tetragonal GaCs₄F₁₃ (No. 82) / ML-r2SCAN / estimated minimum direct band gap with spin-orbit coupling: 2.29 eV
Cs2CdIBr3 (P21/m) / ML-r2SCAN+rVV10 / estimated minimum direct band gap with spin-orbit coupling: 3.44 eV
monoclinic K₂Cd₂TeO₆ (No. 12) / ML-r2SCAN / estimated minimum direct band gap with spin-orbit coupling: 2.43 eV
monoclinic K₂ZnPt₂O₆ (No. 12) / ML-HSE06 / estimated minimum direct band gap with spin-orbit coupling: 3.84 eV
trigonal BaAl₂O₃F₂ (No. 157) / ML-r2SCAN+rVV10 / estimated minimum direct band gap with spin-orbit coupling: 6.17 eV
triclinic RaY₂Ag₂SnS₆ (No. 1) / ML-HSE06 / estimated minimum direct band gap with spin-orbit coupling: 2.43 eV
orthorhombic TeI₇Cl₂ (No. 62) / ML-r2SCAN+rVV10 / estimated minimum direct band gap with spin-orbit coupling: 0.94 eV
RbBaPaSe4 (I4mm) / ML-r2SCAN+rVV10 / estimated minimum direct band gap with spin-orbit coupling: 1.07 eV
monoclinic C₉H₄N₃OSeRb (No. 14) / ML-HSE06 / estimated minimum direct band gap with spin-orbit coupling: 2.83 eV
Ac2MgP2N6 (R-3m) / ML-HSE06 / estimated minimum direct band gap with spin-orbit coupling: 3.44 eV
monoclinic BaMg₂Si₂O₇ (No. 15) / ML-HSE06 / estimated minimum direct band gap with spin-orbit coupling: 6.49 eV
triclinic YZr₃InTeO₁₂ (No. 2) / ML-r2SCAN / estimated minimum direct band gap with spin-orbit coupling: 3.52 eV
RbSbSe2 (P-1) / ML-HSE06 / estimated minimum direct band gap with spin-orbit coupling: 2.19 eV
ZnBe2Se3 (Cmc21) / ML-HSE06 / estimated minimum direct band gap with spin-orbit coupling: 3.88 eV
triclinic SrSb₂F₁₂ (No. 2) / ML-r2SCAN+rVV10 / estimated minimum direct band gap with spin-orbit coupling: 5.81 eV
monoclinic AgAuI₂F₂ (No. 15) / ML-HSE06 / estimated minimum direct band gap with spin-orbit coupling: 1.41 eV
monoclinic ScGeF₇ (No. 14) / ML-HSE06 / estimated minimum direct band gap with spin-orbit coupling: 8.22 eV
Mg4OSe3 (Pmn21) / ML-HSE06 / estimated minimum direct band gap with spin-orbit coupling: 3.38 eV
monoclinic Li₂TaO₃ (No. 12) / ML-HSE06 / estimated minimum direct band gap with spin-orbit coupling: 1.84 eV
orthorhombic Ca₂Ga₂S₅ (No. 61) / ML-HSE06 / estimated minimum direct band gap with spin-orbit coupling: 3.70 eV
triclinic K₃Ga(IO₃)₆ (No. 2) / ML-r2SCAN / estimated minimum direct band gap with spin-orbit coupling: 3.68 eV
rhombohedral Zn₄Te₃Se (No. 160) / ML-r2SCAN+rVV10 / estimated minimum direct band gap with spin-orbit coupling: 0.94 eV
monoclinic K₂Ni₂(SO₃)Cl₄ (No. 11) / ML-HSE06 / estimated minimum direct band gap with spin-orbit coupling: 4.35 eV
monoclinic InTlTe₃ (No. 14) / ML-r2SCAN+rVV10 / estimated minimum direct band gap with spin-orbit coupling: 0.87 eV